# Predictions of a model fitted to DFT for possibly hypothetical materials (not calculations)

## Ba₂VH₆C₁₂N₇ (No. 65)
ML-r²SCAN results
remark: without LO-TO splitting
ω_max(Γ): 3155 cm-1

## Ba₂CdSiS₅ (No. 9)
ML-r²SCAN results
formation energy from the elements: -1.61 eV per atom

## non-crystalline Y₂O₃/Al₂O₃-doped SiO₂ (12.9 mol% Y₂O₃ and 9.8 mol% Al₂O₃)
ML-r²SCAN+rVV10 results
remark: a learned potential made the glass
density: 3.04 g/cm3

## Sn₄B₆Ru₂Rh₃ (No. 62)
ML-PBEsol results
electron-phonon resistivity at 300 K: 52 μΩ·cm

## Al0.9375Ga0.0625As/GaP on Al0.875Ga0.125As(001)
ML-HSE06+SOC results
remark: this method failed a lab check
valence band offset (Al₀.₉₃₇₅Ga₀.₀₆₂₅As relative to GaP): -0.28 eV

## CsNa₂Pu₂HgPb₂Br₁₃ (No. 139)
ML-HSE06 results
predicted band-gap energy: 2.64 eV

## Ba₂PdRhSb₂ (No. 187)
ML-r²SCAN+rVV10 results
predicted band-gap energy: 0.00 eV

## I41/amd YSi2(103) on P63mc MgTe(10-10)
ML-r²SCAN+rVV10 with HSE06 band edges results
remark: this method failed a lab check
n-type barrier height: 1.68 eV

## Tl2Sb3Te6 (C2/m)
ML-r²SCAN+rVV10 results
bulk elastic modulus: 31.2 GPa

## Rh₂ZrBa (No. 225), neutral barium vacancy, Ba-rich
ML-r²SCAN results
formation enthalpy: 1.06 eV

## non-crystalline Si₀.₄₈Y₀.₄₇Mg₀.₀₅O₁.₂₉N₀.₂₈
ML-r²SCAN with HSE06's shift results
remark: a learned potential made the glass; this method failed a lab check
predicted Eg (Tauc): 4.95 eV

## Al₀.₁₂₅Ga₀.₈₇₅As₀.₅₆₂₅Sb₀.₄₃₇₅–Al₀.₆₈₇₅Ga₀.₃₁₂₅As₀.₆₂₅Sb₀.₃₇₅ heterointerface, strained to InP (001)
ML-HSE06+SOC results
remark: this method failed a lab check
conduction band offset (Al₀.₆₈₇₅Ga₀.₃₁₂₅As₀.₆₂₅Sb₀.₃₇₅ relative to Al₀.₁₂₅Ga₀.₈₇₅As₀.₅₆₂₅Sb₀.₄₃₇₅): 0.40 eV